Properties predicted by machine learning for real and hypothetical materials (not calculations)

the NaSbO3/Na0.5K0.5NbO3 heterojunction on a (001) SrTiO3 substrate was studied in an ML model of a dielectric-dependent hybrid+SOC (remark: this method failed a lab check), where its conduction band offset ΔE_c (positive if lower in NaSbO3) equals 0.5 eV.
Within an ML model of a dielectric-dependent hybrid+SOC, the β-Ga1.75Al0.25O3/β-Al0.75In0.5Ga0.75O3 heterojunction on a (010) β-AlIn0.25Ga0.75O3 substrate (remark: this method failed a lab check) is found to have a conduction band offset ΔE_c (positive if lower in β-Al0.25Ga1.75O3) of -0.3 eV.
the β-AlInO3/β-Ga0.75Al1.25O3 heterojunction on a (−201) β-Ga2O3 substrate was studied in an ML model of a dielectric-dependent hybrid+SOC (remark: this method failed a lab check), where its conduction band offset ΔE_c (positive if lower in β-AlInO3) equals 0.7 eV.
Within an ML model of a dielectric-dependent hybrid+SOC, SrZr0.25Ge0.75O3/PbTiO3 on Sr0.5Pb0.5TiO3(001) (remark: this method failed a lab check) is found to have a conduction band offset ΔE_c (positive if lower in SrZr0.25Ge0.75O3) of -1.1 eV.
Within an ML model of a dielectric-dependent hybrid+SOC, the LaGaO3/PbTiO3 heterojunction on a (001) Ba0.5Sr0.5TiO3 substrate (remark: this method failed a lab check) is found to have a conduction band offset ΔE_c (positive if lower in LaGaO3) of -2.1 eV.
Within an ML model of a dielectric-dependent hybrid+SOC, the PbSnO3/CaTiO3 heterojunction on a (001) SrTiO3 substrate (remark: this method failed a lab check) is found to have a conduction band offset ΔE_c (positive if lower in PbSnO3) of 0.1 eV.
the PbTiO3/LaIn0.75Sc0.25O3 heterojunction on a (001) KTaO3 substrate was studied in an ML model of a dielectric-dependent hybrid+SOC (remark: this method failed a lab check), where its conduction band offset ΔE_c (positive if lower in PbTiO3) equals 2.3 eV.
the Na0.5K0.5TaO3/LaGaO3 heterojunction on a (001) Ca0.5Pb0.5HfO3 substrate was studied in an ML model of a dielectric-dependent hybrid+SOC (remark: this method failed a lab check), where its conduction band offset ΔE_c (positive if lower in K0.5Na0.5TaO3) equals 1.6 eV.
the LaSc0.5Al0.5O3/YScO3 heterojunction on a (001) AgTaO3 substrate was studied in an ML model of a dielectric-dependent hybrid+SOC (remark: this method failed a lab check), where its conduction band offset ΔE_c (positive if lower in LaAl0.5Sc0.5O3) equals 0.4 eV.
the β-Al1.5In0.25Ga0.25O3/β-AlGaO3 heterojunction on a (−201) β-Al0.75In0.5Ga0.75O3 substrate was studied in an ML model of a dielectric-dependent hybrid+SOC (remark: this method failed a lab check), where its conduction band offset ΔE_c (positive if lower in β-Al1.5In0.25Ga0.25O3) equals -0.2 eV.
Within an ML model of a dielectric-dependent hybrid+SOC, β-Al0.75Ga1.25O3/β-AlIn0.5Ga0.5O3 on β-AlIn0.25Ga0.75O3(001) (remark: this method failed a lab check) is found to have a conduction band offset ΔE_c (positive if lower in β-Al0.75Ga1.25O3) of -0.5 eV.
Within an ML model of a dielectric-dependent hybrid+SOC, the LaYO3/BaSnO3 heterojunction on a (001) LaLuO3 substrate (remark: this method failed a lab check) is found to have a conduction band offset ΔE_c (positive if lower in LaYO3) of -4.0 eV.
Within an ML model of a dielectric-dependent hybrid+SOC, the β-Al1.25In0.25Ga0.5O3/β-Ga1.25Al0.75O3 heterojunction on a (001) β-Al0.25Ga1.75O3 substrate (remark: this method failed a lab check) is found to have a conduction band offset ΔE_c (positive if lower in β-Al1.25In0.25Ga0.5O3) of 0.0 eV.
Within an ML model of a dielectric-dependent hybrid+SOC, YLuO3/LaAl0.5Y0.5O3 on La0.5Bi0.5InO3(001) (remark: this method failed a lab check) is found to have a conduction band offset ΔE_c (positive if lower in YLuO3) of 0.0 eV.
Within an ML model of a dielectric-dependent hybrid+SOC, YLuO3/AgTaO3 on NaTa0.75Nb0.25O3(001) (remark: this method failed a lab check) is found to have a conduction band offset ΔE_c (positive if lower in YLuO3) of -3.1 eV.
Within an ML model of a dielectric-dependent hybrid+SOC, the PbSn0.75Hf0.25O3/Pb0.5Sr0.5TiO3 heterojunction on a (001) BaSn0.5Ge0.5O3 substrate (remark: this method failed a lab check) is found to have a conduction band offset ΔE_c (positive if lower in PbHf0.25Sn0.75O3) of -0.5 eV.
Within an ML model of a dielectric-dependent hybrid+SOC, the β-In0.5Al1.5O3/β-In0.25Al0.75GaO3 heterojunction on a (010) β-Al0.5In0.25Ga1.25O3 substrate (remark: this method failed a lab check) is found to have a conduction band offset ΔE_c (positive if lower in β-Al1.5In0.5O3) of -0.3 eV.
the SrTiO3/Sr0.5Ba0.5ZrO3 heterojunction on a (001) LaSc0.5In0.5O3 substrate was studied in an ML model of a dielectric-dependent hybrid+SOC (remark: this method failed a lab check), where its conduction band offset ΔE_c (positive if lower in SrTiO3) equals 1.5 eV.
the β-Ga1.5Al0.5O3/β-Al0.25In0.25Ga1.5O3 heterojunction on a (−201) β-Al0.75In0.5Ga0.75O3 substrate was studied in an ML model of a dielectric-dependent hybrid+SOC (remark: this method failed a lab check), where its conduction band offset ΔE_c (positive if lower in β-Al0.5Ga1.5O3) equals -0.2 eV.
Within an ML model of a dielectric-dependent hybrid+SOC, the Ca0.5Pb0.5Hf0.25Sn0.75O3/Na0.5K0.5NbO3 heterojunction on a (001) SrTiO3 substrate (remark: this method failed a lab check) is found to have a conduction band offset ΔE_c (positive if lower in Ca0.5Pb0.5Hf0.25Sn0.75O3) of -2.0 eV.
Within an ML model of a dielectric-dependent hybrid+SOC, the La0.5Y0.5Al0.5Sc0.5O3/KTaO3 heterojunction on a (001) KNbO3 substrate (remark: this method failed a lab check) is found to have a conduction band offset ΔE_c (positive if lower in La0.5Y0.5Al0.5Sc0.5O3) of -2.7 eV.
the La0.5Bi0.5Al0.5Sc0.5O3/SrTiO3 heterojunction on a (001) SrTiO3 substrate was studied in an ML model of a dielectric-dependent hybrid+SOC (remark: this method failed a lab check), where its conduction band offset ΔE_c (positive if lower in La0.5Bi0.5Al0.5Sc0.5O3) equals -0.8 eV.
Within an ML model of a dielectric-dependent hybrid+SOC, the LuInO3/PbSn0.5Hf0.5O3 heterojunction on a (001) Y0.5Bi0.5Sc0.5Lu0.5O3 substrate (remark: this method failed a lab check) is found to have a conduction band offset ΔE_c (positive if lower in LuInO3) of -0.8 eV.
the Na0.5K0.5NbO3/NaTaO3 heterojunction on a (001) SrTiO3 substrate was studied in an ML model of a dielectric-dependent hybrid+SOC (remark: this method failed a lab check), where its conduction band offset ΔE_c (positive if lower in K0.5Na0.5NbO3) equals 1.0 eV.
Within an ML model of a dielectric-dependent hybrid+SOC, CaSnO3/SrSnO3 on K0.5Ag0.5TaO3(001) (remark: this method failed a lab check) is found to have a conduction band offset ΔE_c (positive if lower in CaSnO3) of -0.3 eV.
the β-Ga1.75In0.25O3/β-Ga1.25Al0.75O3 heterojunction on a (−201) β-Al1.5In0.5O3 substrate was studied in an ML model of a dielectric-dependent hybrid+SOC (remark: this method failed a lab check), where its conduction band offset ΔE_c (positive if lower in β-In0.25Ga1.75O3) equals 0.6 eV.
Within an ML model of a dielectric-dependent hybrid+SOC, the PbSnO3/Pb0.5Ba0.5HfO3 heterojunction on a (001) KTaO3 substrate (remark: this method failed a lab check) is found to have a conduction band offset ΔE_c (positive if lower in PbSnO3) of 0.8 eV.
the β-Ga1.75In0.25O3/β-In0.5Al1.5O3 heterojunction on a (001) β-AlInO3 substrate was studied in an ML model of a dielectric-dependent hybrid+SOC (remark: this method failed a lab check), where its conduction band offset ΔE_c (positive if lower in β-In0.25Ga1.75O3) equals 0.9 eV.
the β-Al0.75In0.5Ga0.75O3/β-Al1.25In0.5Ga0.25O3 heterojunction on a (001) β-Ga2O3 substrate was studied in an ML model of a dielectric-dependent hybrid+SOC (remark: this method failed a lab check), where its conduction band offset ΔE_c (positive if lower in β-Al0.75In0.5Ga0.75O3) equals 0.4 eV.
PbHf0.25Ti0.75O3/NaTa0.5Sb0.5O3 on SrSnO3(001) was studied in an ML model of a dielectric-dependent hybrid+SOC (remark: this method failed a lab check), where its conduction band offset ΔE_c (positive if lower in PbHf0.25Ti0.75O3) equals 0.7 eV.
the SrGeO3/CaGe0.25Sn0.75O3 heterojunction on a (001) NaTaO3 substrate was studied in an ML model of a dielectric-dependent hybrid+SOC (remark: this method failed a lab check), where its conduction band offset ΔE_c (positive if lower in SrGeO3) equals 2.1 eV.
SrSnO3/AgTaO3 on SrTiO3(001) was studied in an ML model of a dielectric-dependent hybrid+SOC (remark: this method failed a lab check), where its conduction band offset ΔE_c (positive if lower in SrSnO3) equals -0.2 eV.